Estimated by a model fitted to DFT

ZnSe (F-43m), Fe migration by the interstitial mechanism, zinc-blende, charge +1
functional: surrogate r²SCAN
migration barrier: 0.38 eV

h-BN (P63/mmc), C on B's site next to P on B's site
functional: ML-predicted HSE06
complex binding energy (isolated defects minus complex) for neutral pair from neutral constituents: 0.52 eV